{"formula": "HfNCl homobilayer (parent space group 59)", "xc": "ML-r²SCAN+rVV10", "remark": "this method failed a lab check", "work of separation [J/m²]": 0.251}
{"formula": "Ta₂NiSe₆ in bilayer form", "xc": "ML-r²SCAN+rVV10", "remark": "this method failed a lab check", "work of separation [J/m²]": 0.336}
{"formula": "BiSe₂O₅(OH) in bilayer form", "xc": "ML-r²SCAN+rVV10", "remark": "this method failed a lab check", "work of separation [J/m²]": 0.300}
{"formula": "LaGeI in bilayer form", "xc": "ML-r²SCAN+rVV10", "remark": "this method failed a lab check", "work of separation [J/m²]": 0.230}
{"formula": "Al₂Se₃ in bilayer form", "xc": "ML-r²SCAN+rVV10", "remark": "this method failed a lab check", "work of separation [J/m²]": 0.248}
{"formula": "Zr₂AgSe₄ in bilayer form", "xc": "ML-r²SCAN+rVV10", "remark": "this method failed a lab check", "work of separation [J/m²]": 0.347}
{"formula": "GdBeBr in bilayer form", "xc": "ML-r²SCAN+rVV10", "remark": "this method failed a lab check", "work of separation [J/m²]": 0.266}
{"formula": "HfVCd₄ in bilayer form", "xc": "ML-r²SCAN+rVV10", "remark": "this method failed a lab check", "work of separation [J/m²]": 0.397}
{"formula": "Hg₃AsSe₄I in bilayer form", "xc": "ML-r²SCAN+rVV10", "remark": "this method failed a lab check", "work of separation [J/m²]": 0.314}
{"formula": "MgGaTe₃ in bilayer form", "xc": "ML-r²SCAN+rVV10", "remark": "this method failed a lab check", "work of separation [J/m²]": 0.263}
{"formula": "TiSP in bilayer form", "xc": "ML-r²SCAN+rVV10", "remark": "this method failed a lab check", "work of separation [J/m²]": 0.440}
{"formula": "NiCu₃F₂(OH)₆ in bilayer form", "xc": "ML-r²SCAN+rVV10", "remark": "this method failed a lab check", "work of separation [J/m²]": 0.828}
{"formula": "bilayer Ti5P2Te4", "xc": "ML-r²SCAN+rVV10", "remark": "this method failed a lab check", "work of separation [J/m²]": 0.379}
{"formula": "Zr₂PS₂ in bilayer form", "xc": "ML-r²SCAN+rVV10", "remark": "this method failed a lab check", "work of separation [J/m²]": 0.327}
{"formula": "bilayer Nb4Zr2PdSe12", "xc": "ML-r²SCAN+rVV10", "remark": "this method failed a lab check", "work of separation [J/m²]": 0.349}
{"formula": "bilayer TaS2Cl2", "xc": "ML-r²SCAN+rVV10", "remark": "this method failed a lab check", "work of separation [J/m²]": 0.228}